These calculated values have been blurred a little, so none is exact

| formula | symmetry | system | functional | remark | result |
|---|---|---|---|---|---|
| monoclinic gallium(III) oxide (Ga2O3) | C2/m, #12 | interstitial Sn (Sn_i) diffusion, β-phase, q = +2 | approximate HSE06 | - | [0 1 0] migration barrier 1.45 eV |
| corundum (aluminum oxide) | - | (Si_Al + Ti_Al) complex | approximate HSE06 | - | (-4/-3) defect level above the top of the valence band 8.23 eV |
| 4H-silicon carbide | - | (F_C + V_Si) complex | approximate HSE06 | v_Si can rearrange into a lower defect | complex binding energy (positive means attraction) for F_C⁺¹ + V_Si⁰ → (F_C–V_Si)⁺¹ 4.29 eV |
| monoclinic hafnia | - | (N_O + N_O) complex | approximate HSE06 | - | (+2/+3) defect level above the top of the valence band 1.68 eV |
| monoclinic zirconium dioxide | - | (C_O + Nb_Zr) complex | approximate HSE06 | - | complex binding energy (positive means attraction) for C_O⁻² + Nb_Zr⁰ → (C_O–Nb_Zr)⁻² 0.77 eV |
| aluminum nitride (AlN) | - | (Be_Al + Mg_Al) complex | approximate HSE06 | - | (0/+1) defect level above the top of the valence band 0.03 eV |
| silicon (Si) | - | (Te_Si + C_i) complex | approximate HSE06 | the host may rearrange around Te_Si–C_i(0) | complex binding energy (positive means attraction) for neutral pair from neutral constituents 1.99 eV |
| monoclinic ordered Hf0.5Zr0.5O2 | Pc, #7 | (Al_Zr + Ta_Hf) complex, an ordered alloy | approximate HSE06 | the host may rearrange around Al_Zr–Ta_Hf(+2) | (+1/+2) defect level above the top of the valence band 0.71 eV |
| ZrSiO4 | I41/amd | vacancy of Zr next to interstitial H | approximate HSE06 | the host may rearrange around v_Zr–H_i(+1) | (-1/+1) defect level above the top of the valence band 1.29 eV |